{"compound": "GaHf4Ge3Te4", "space_group": "P-42m", "method": "ML-rev-vdW-DF2", "predicted band gap [eV]": 0.0}
{"compound": "Mn3O2(TeO3)2", "space_group": "C2/c", "method": "ML-r2SCAN+U", "predicted band gap [eV]": 1.1}
{"compound": "Mg7Zn2Al2", "space_group": "C2/m", "method": "ML-r2SCAN", "predicted band gap [eV]": 0.0}
{"compound": "Y2Co2SnGeC", "space_group": "Cm", "method": "ML-r2SCAN", "predicted band gap [eV]": 0.0}